# A fitted model's guesses for known or invented materials (not calculations)

[ML-r2SCAN+rVV10] PH27WC22O11 in P21/c: enthalpy of formation = -0.42 eV per atom